Estimated by a model fitted to DFT

Task: estimate the ML-HSE06 result for Zr-site Al complexed with O-site S (Al_Zr–S_O) in Hf1 O4 Zr1 (No. 7) (long-range-ordered alloy).
Answer: binding energy of the complex (Al_Zr′ + S_O^•••• -> (Al_Zr–S_O)^•••, isolated defects minus complex) 2.89 eV

Q: What does surrogate HSE06 give for O-site Cl complexed with Sn-site K (Cl_O–K_Sn) in tetragonal SnO?
A: The binding energy of the complex (neutral defects, isolated defects minus complex) is 0.98 eV.